Machine-learning estimates, not calculations

Crystal	Space group	Case	Theory	Remark	Result
4H-SiC	-	interstitial C atom with one Bi atom in place of a host C atom as its nearest neighbour	ML-predicted HSE06	-	binding energy of the pair in charge state -1 1.89 eV
monoclinic HfO2	P21/c	Ba on Hf's site next to interstitial O	ML-predicted HSE06	-	binding energy (positive if they attract) (between neutral defects) 1.6 eV
hexagonal GaN	-	interstitial Ga next to interstitial N	surrogate HSE06	-	energy lowering upon pairing, Ga_i(+2) + N_i(+1) → Ga_i–N_i(+3) 1.03 eV
cubic BAs	F-43m	iron atom occupying a boron site next to a N_i interstitial	ML-HSE06	-	energy released by the reaction Fe_B(-1) + N_i(-1) → Fe_B–N_i(-2) -0.2 eV
2H-WS2	P63/mmc	C on S's site next to Sn on W's site	ML-predicted HSE06	-	complex binding energy with E_F at the conduction band's bottom -0.76 eV
monoclinic ZrO2	-	In on the Zr sublattice with F substituting for O as its nearest neighbour	surrogate HSE06	-	pair binding energy for a Fermi level at the host's own trapped hole's level -0.01 eV
ceria (CeO2)	-	nearest-neighbor pair of In substituting for Ce and Hf on the Ce site	surrogate HSE06	shallow levels aren't counted	E_C − ε(+1/0) 2.73 eV
MgO	Fm-3m	extra H atom between lattice sites immediately neighbouring S occupying one O site	estimated HSE06	-	binding energy for all-neutral constituents 0.17 eV